{"formula": "Sn6Li4Na2Te9", "sg": "C2/c", "xc": "ML-r2SCAN+rVV10", "predicted bandgap energy [eV]": 0.82}
{"formula": "Al0.3125Ga0.6875As0.0625Sb0.9375/Al0.125In0.875P, (001) orientation, at the in-plane lattice constant of GaSb", "xc": "ML-HSE06 + spin-orbit coupling", "remark": "this method failed a lab check", "band offset VBM(Al0.3125Ga0.6875As0.0625Sb0.9375) − VBM(In0.875Al0.125P) [eV]": 0.68}
{"formula": "Al0.58Zr0.18P0.13Sr0.11O1.665 glass", "xc": "ML-r2SCAN+rVV10", "remark": "a learned potential made the glass", "Young's modulus [GPa]": 106}
{"formula": "VFe2(SO4)3", "sg": "Pm", "xc": "ML-r2SCAN+U", "electron band mass [m_e]": 15.0}
{"formula": "Ba3TeO6", "sg": "R-3", "xc": "ML-DFT-HSE06", "predicted bandgap energy [eV]": 4.83}
{"formula": "I-42d CuBSe2(103) on Pnna GeAsSe(001)", "xc": "ML-r2SCAN+rVV10 with HSE06 band edges", "band offset VBM(CuBSe2) − VBM(GeAsSe) [eV]": 0.95}
{"formula": "Immm RbO(001) on P63/mmc MoTe2(0001)", "xc": "ML-r2SCAN+rVV10 with HSE06 band edges", "band offset VBM(RbO) − VBM(MoTe2) [eV]": 0.17}
{"formula": "Mg4Te3Se", "sg": "P-4m2", "case": "Se-site vacancy (V_Se), at the defect's most favorable μ limit", "xc": "ML-r2SCAN+rVV10 with HSE06 band edges", "remark": "further charges may be stable", "E_form (E_F at midgap) [eV]": 1.48}
{"formula": "Al0.125In0.875As/In0.5Al0.5As0.5P0.5, (001) orientation, at the in-plane lattice constant of InAs", "xc": "ML-HSE06 + spin-orbit coupling", "remark": "this method failed a lab check", "band offset CBM(In0.5Al0.5As0.5P0.5) − CBM(In0.875Al0.125As) [eV]": 0.67}
{"formula": "UFrSI", "sg": "R3m", "xc": "ML-r2SCAN+rVV10", "free-carrier plasma frequency [eV]": 0.99}
{"formula": "Ba3K2Ge2S8", "sg": "Aea2", "xc": "ML-DFT-HSE06", "predicted bandgap energy [eV]": 3.61}
{"formula": "BiRbSiS4", "sg": "P2_1/c", "case": "Bi–Si antisite pair, charge: 0", "xc": "ML-DFT-r2SCAN", "energy cost of swapping two nearby atoms [eV]": 2.02}